Estimated by a model fitted to DFT

Compound  Theory  Remark  Result
Fm-3m InTe(100) on I4/mcm V5Si3(110)  ML-estimated r2SCAN+rVV10  -  interface separation energy 2.2 J/m^2
CsCl-type NdCd(111)/ilmenite-type CaSnO3(0001) stack  ML-estimated r2SCAN+rVV10  this method failed a lab check: work of separation  interface separation energy 2 J/m^2
P21/m ZrTe3(001) on P42/mnm GeO2(110)  ML-estimated r2SCAN+rVV10  this method failed a lab check: work of separation  interface separation energy 0.3 J/m^2
trigonal Sc2C(01-11)/orthorhombic SrN6(011) stack  ML-estimated r2SCAN+rVV10  this method failed a lab check: work of separation  interface separation energy 1.5 J/m^2
cubic CdTe(100)/TiO2(100) (P42/mnm) stack  ML-estimated r2SCAN+rVV10  -  interface separation energy 0.4 J/m^2
I4/mmm Pt2Si(101) on P21/c Ba2TiO4(010)  ML-estimated r2SCAN+rVV10  this method failed a lab check: work of separation  interface separation energy 0.8 J/m^2
P-3m1 Sb2Te(0001) on R-3m RbHoO2(10-14)  ML-estimated r2SCAN+rVV10  this method failed a lab check: work of separation  interface separation energy 0.3 J/m^2
tetragonal MnIr(110)/monoclinic V2Se9(110) stack  ML-estimated r2SCAN+rVV10  this method failed a lab check: work of separation  interface separation energy 2.4 J/m^2
Cu(111) on TiSi2(010) (C54 structure)  ML-estimated r2SCAN+rVV10  this method has passed no lab check, and failed one on pairs that react  work of interfacial separation per unit area 3 J/m^2
P42/mnm IrO2(100) on Pnma BaCeO3(001)  ML-estimated r2SCAN+rVV10  this method failed a lab check: work of separation  interface separation energy 2.1 J/m^2
P6/mmm ThIr5(0001) on P-31m Ta2N(0001)  ML-estimated r2SCAN+rVV10  -  interface separation energy 7.2 J/m^2
L10 MnPt(110)/cubic LaMg2(111) stack  ML-estimated r2SCAN+rVV10  -  interface separation energy 2.9 J/m^2
cuprite Cu2O(110)/cubic CdSe(100) stack  ML-estimated r2SCAN+rVV10  -  interface separation energy 1.4 J/m^2
monoclinic HfTe3(001)/tetragonal LaCuOSe(102) stack  ML-estimated r2SCAN+rVV10  this method failed a lab check: work of separation  interface separation energy 0.6 J/m^2
hexagonal V2AlC(0001)/orthorhombic FeAl3Si2(001) stack  ML-estimated r2SCAN+rVV10  -  interface separation energy 4.2 J/m^2
cubic BaSnO3(100)/α-BaCu2S2(100) stack  ML-estimated r2SCAN+rVV10  -  interface separation energy 1.5 J/m^2